Estimates only: a machine-learned model predicted what each named method would give, and no value below is a calculation or measurement. Some random noise has been added.

For the binding energy (positive if they attract) (between neutral defects) for interstitial Cr neighboring an O interstitial (Cr_i–O_i) in rock salt MgO, the ML-estimated HSE06 value is 6.0 eV.
System: Ru at an interstitial site sitting between the PdGe film and the Si(111) surface (remark: an idealized interface); functional: ML-estimated r2SCAN; interface segregation energy (referenced to the dopant inside the semiconductor, negative if the best interface site attracts it): about -1.7 eV.
The ML-estimated HSE06 prediction for the binding energy (positive if they attract) (between neutral defects) of aluminum at an interstitial site neighboring a native oxygen interstitial (Al_i–O_i) in Cu2O (Pn-3m) is about 2.73 eV.
System: Ni2In on Ge(110) with the Mo interstitial at the interface (remark: an idealized interface); functional: ML-estimated r2SCAN; segregation energy per atom (most stable interface position minus a position inside the semiconductor): -2.6 eV.
The short answer is that the ML-estimated HSE06 interstitial detachment energy (cost of moving the added interstitial far from the cluster, all species neutral) for a vacancy with two Al on neighbouring lattice sites in silicon-I after capturing one Ag atom in an interstitial position is 3.5 eV.
With ML-estimated r2SCAN, the segregation energy per atom (most stable interface position minus a position inside the semiconductor) for C substituting for Si at the Ni2Si/SiGe(001) interface (remark: an idealized interface) is -0.2 eV.
In the ML-estimated HSE06 description of the Ni(Si)-V(Si) complex in 4H-silicon carbide (P6_3mc, hexagonal), the binding energy (positive if they attract) (between neutral defects) is 0.78 eV.
With the ML-estimated r2SCAN functional, the segregation energy for the PtGe2/Ge(001) heterointerface hosting a single Se atom replacing Ge (remark: an idealized interface) works out to about -2.5 eV.
For a nearest-neighbor $\mathrm{H_{Ge}}$–$\mathrm{Li_{Ge}}$ pair in zinc-blende Si$_{0.5}$Ge$_{0.5}$ (F-43m, No. 216, compositionally ordered alloy), the ML-estimated HSE06 binding energy of the complex (energy cost of separating the pair) for neutral defects is about 1.8 eV.
Our ML-estimated HSE06 estimate of the pair binding energy (energy cost of separating the pair) for neutral pair from neutral constituents for Cd on Ge's site next to Pt on Ge's site in diamond-cubic Ge (Fd-3m) is about 0.5 eV.
The ML-estimated HSE06 number for the Eb (neutral defects, positive if bound) of the (Zr_Ge + Agᵢ) complex in zinc-blende Si₀.₅Ge₀.₅ (alloy with ordered site occupancy) is 2.5 eV.
The entry for an interstitial Cu atom at the interface of Si0.7Ge0.3O2 on Si(001) (remark: an idealized interface; a learned potential made the glass) records the ML-estimated r2SCAN segregation energy per dopant atom as -0.50 eV.
Turning to Ga on Mg's site next to interstitial Cr in MgO (Fm-3m), the ML-estimated HSE06 pairing energy (neutral pair from neutral constituents, positive means attraction) amounts to 3.1 eV.
Our ML-estimated r2SCAN+rVV10 estimate of the relaxed separation energy per unit area for the Cr(110)-on-LaScO3(100) interface carrying F at an areal density of 6.6 nm^-2 (remark: this method failed a lab check: a work of adhesion's change between two substrates) is 1.81 J m-2.
For a Br–C defect pair (Br(Ge)–C(i)) in diamond-cubic germanium, we find the ML-estimated HSE06 Eb (energy cost of separating the pair) for neutral pair from neutral constituents to be about 1.67 eV.
